Output of a DFT surrogate for possibly hypothetical materials:

At the ML-r2SCAN+rVV10 level, amorphous Hf76Ni24 oxide (remark: a learned potential made the glass) shows a density (d) of 9.06 g/cm^3.